# Neural-network predictions (not first-principles results)

When YVCu6Si2Pd7 [P4/mmm] is calculated with ML-HSE06, the estimated band gap E$_{g}$ is 0.0 eV.